Output of a DFT surrogate (not first-principles results):

Task: estimate the ML-r2SCAN result for Al1 Pd5 Sc4 (#38).
Answer: incompressibility 120 GPa

Q: What does ML-r2SCAN+rVV10 give for Gd2 O6 Se1 (#19)?
A: The incompressibility is 145 GPa.

Q: What does ML-r2SCAN+rVV10 give for Cu1 Dy2 O5 Sb5 Ta1 Y2 (#187)?
A: The incompressibility is 91 GPa.

Task: estimate the ML-r2SCAN result for N16 Sc3 V3 Zr8 (#43).
Answer: incompressibility 226 GPa

Task: estimate the ML-r2SCAN+rVV10 result for Na2MgIn3S6 (P2/c).
Answer: incompressibility 60 GPa

Task: estimate the ML-r2SCAN result for B2 Ta7 U6 (#194).
Answer: incompressibility 164 GPa

Q: What does ML-r2SCAN give for Al2 Fe12 Rh3 W4 (#123)?
A: The incompressibility is 196 GPa.

Q: What does ML-r2SCAN give for As2 Cs1 O7 Yb1 (#14)?
A: The incompressibility is 45 GPa.

Q: What does ML-r2SCAN+U+rVV10 give for Mg2BiSbO6 (P21)?
A: The incompressibility is 131 GPa.

Task: estimate the ML-r2SCAN result for Al1 C4 Li1 Si3 (#186).
Answer: incompressibility 182 GPa

Q: What does ML-r2SCAN give for Ca2 Ge4 Rh3 Zn1 (#6)?
A: The incompressibility is 108 GPa.

Task: estimate the ML-r2SCAN result for Ce10 Ge3 O2 Sn3 (#140).
Answer: incompressibility 59 GPa